Machine-learning estimates, not calculations

crystal, case, method, migration barrier [eV]
monoclinic HfO₂, "Mnᵢ diffusion, q=0", estimated HSE06 hybrid DFT, 2.44